A fitted model's guesses for real and hypothetical materials (not first-principles results)

compound  symmetry  functional  ρ [g cm⁻³]
PrAuZn2  Cmcm, orthorhombic  ML-r2SCAN meta-GGA  9.6